Rough figures, taken from calculations and perturbed at random

At the approximate HSE06 level, the Vac_O–Ga_Hf complex in ordered Hf0.5Zr0.5O2 (No. 7) (an ordered alloy) shows a transition level above valence band (+2/+1) of 0.62 eV.
At the approximate HSE06 level, the Sc_Si–P_C complex in 4H-SiC (No. 186) shows a binding energy (positive if they attract) (P_C(+1) + Sc_Si(-1) → P_C–Sc_Si(0)) of 0.99 eV.
At the approximate HSE06 level, the Vac_Hf–Si_Hf complex in monoclinic HfO2 (No. 14) (remark: Si_Hf–v_Hf(-4) may not be converged; Si_Hf–v_Hf can rearrange into a lower defect) shows a transition level above valence band (-3/-4) of 2.17 eV.
According to approximate HSE06, the Ga_Zr–F_O complex in baddeleyite (ZrO2) has a binding energy (positive if they attract) (F_O(0) + Ga_Zr(-1) + e⁻ → F_O–Ga_Zr(-2)) of 0.74 eV.
According to approximate HSE06, the Cd_Ga–B_Ga complex in GaN has a binding energy (positive if they attract) (B_Ga(0) + Cd_Ga(0) → B_Ga–Cd_Ga(0)) of -0.1 eV.